Estimates, from a fitted model

For each compound: ML-estimated band gap [eV]; ML-estimated low-frequency dielectric constant
GaSbTeO6 = 3.94, 15
Cs2Hg3Br8 = 3.08, 13
Zn0.05Sr0.95Se = 3.74, 10
Sc4Ti2.82Zr0.18O12 = 3.82, 37
K3As3Cr2S12 (P2_1/c, No. 14) = 1.40, 10
ScSeS2N2Cl5 = 2.79, 6.3
Cu3GeO2(VO4)2 = 2.31, 9
Gd2CoWO6 = 1.21, 18